Estimates for ideal, clean interfaces

We ran ML-r²SCAN+rVV10 on cubic HfC(100)/cubic MgSc2S4(100) (remark: this method failed a lab check: work of separation) and found that its work of separation is 0.8 J m⁻².

When cubic ScRh3(100)/orthorhombic NiB(010) is calculated with ML-r²SCAN+rVV10, the work of separation is 3.9 J m⁻².

We ran ML-r²SCAN+rVV10 on cubic RuAl(100)/hexagonal LiO(10-12) (remark: this method failed a lab check: work of separation) and found that its work of separation is 6.3 J m⁻².

We ran ML-r²SCAN+rVV10 on tetragonal Pd4Se(100)/tetragonal Nb3Si2(100) and found that its work of separation is 4.6 J m⁻².

We ran ML-r²SCAN+rVV10 on cubic YbHg(100)/trigonal Ti3O(10-11) and found that its work of separation is 2.7 J m⁻².

We ran ML-r²SCAN+rVV10 on I41md NbAs(103) on C2/m In2Ge2O7(110) (remark: this method failed a lab check: work of separation) and found that its work of separation is 1.2 J m⁻².

We ran ML-r²SCAN+rVV10 on cubic MgCu2(111)/tetragonal Zr2Ni(101) and found that its work of separation is 3.4 J m⁻².

When cubic RbBr(100)/monoclinic TiS3(001) is calculated with ML-r²SCAN+rVV10, the work of separation is 0.2 J m⁻².

We ran ML-r²SCAN+rVV10 on hexagonal Pt2B(0001)/orthorhombic ZnSb(100) (remark: this method failed a lab check: work of separation) and found that its work of separation is 2.3 J m⁻².

When I4/mmm NbPd3(001) on Fd-3m LaRu2(110) is calculated with ML-r²SCAN+rVV10, the work of separation is 4.4 J m⁻².

We ran ML-r²SCAN+rVV10 on orthorhombic Ca2GeO4(100)/rhombohedral KErTe2(10-11) and found that its work of separation is 0.8 J m⁻².

When cubic Cs(111)/orthorhombic TiGe2(001) is calculated with ML-r²SCAN+rVV10, the work of separation is 0.9 J m⁻².

We ran ML-r²SCAN+rVV10 on cubic Ta3Al2C(100)/cubic Co(100) and found that its work of separation is 4.5 J m⁻².

When tetragonal In(101)/hexagonal NbB2(0001) is calculated with ML-r²SCAN+rVV10, the work of separation is 3.3 J m⁻².

When tetragonal Nb4O5(100)/tetragonal RuO2(110) is calculated with ML-r²SCAN+rVV10, the work of separation is 5 J m⁻².

We ran ML-r²SCAN+rVV10 on cubic Li3NbO4(110)/cubic CdSe(110) and found that its work of separation is 0.5 J m⁻².

When orthorhombic AuSn4(010)/cubic SnTe(110) is calculated with ML-r²SCAN+rVV10 (remark: this method failed a lab check: work of separation), the work of separation is 0.6 J m⁻².

When hexagonal Mg(10-11)/cubic ZnSe(110) is calculated with ML-r²SCAN+rVV10 (remark: this method failed a lab check: work of separation), the work of separation is 0.9 J m⁻².

When cubic ScSe(100)/cubic Nb3Te(100) is calculated with ML-r²SCAN+rVV10, the work of separation is 1.9 J m⁻².

We ran ML-r²SCAN+rVV10 on tetragonal ScPO4(110)/cubic KH(100) and found that its work of separation is 0.3 J m⁻².

We ran ML-r²SCAN+rVV10 on cubic TmNiSb(110)/rhombohedral B6P(10-11) and found that its work of separation is 2.8 J m⁻².

We ran ML-r²SCAN+rVV10 on I-4 Cu2ZnSnS4(001) on Fd-3m MgSc2S4(100) and found that its work of separation is 1.3 J m⁻².

We ran ML-r²SCAN+rVV10 on tetragonal BaCu2O2(100)/cubic K2PdCl6(111) and found that its work of separation is 0.9 J m⁻².

We ran ML-r²SCAN+rVV10 on cubic DyH2(110)/cubic Co(100) and found that its work of separation is 2.3 J m⁻².

When rhombohedral CuCrO2(1-102)/cubic CaSe(100) is calculated with ML-r²SCAN+rVV10, the work of separation is 0.6 J m⁻².

We ran ML-r²SCAN+rVV10 on cubic Li(110)/cubic ScSe(100) and found that its work of separation is 0.8 J m⁻².

When SiO2(001) (I-42d)/cubic ZnAl2S4(100) is calculated with ML-r²SCAN+rVV10, the work of separation is 2.1 J m⁻².

When hexagonal WC(11-20)/cubic La(110) is calculated with ML-r²SCAN+rVV10, the work of separation is 3.7 J m⁻².

When tetragonal MoO2(101)/orthorhombic Nb2B3(010) is calculated with ML-r²SCAN+rVV10, the work of separation is 3.5 J m⁻².

We ran ML-r²SCAN+rVV10 on rock salt-type BaO(001) with an In(101) overlayer (remark: this method failed a lab check: a work of adhesion's change between two substrates) and found that its work of separation is 0.7 J m⁻².

We ran ML-r²SCAN+rVV10 on Fm-3m DyH2(111) on R-3m RbLuSe2(0001) (remark: this method failed a lab check: work of separation) and found that its work of separation is 0.2 J m⁻².

We ran ML-r²SCAN+rVV10 on cubic Nb3Al2C(100)/rhombohedral GeSb2Te4(0001) (remark: this method failed a lab check: work of separation) and found that its work of separation is 1.8 J m⁻².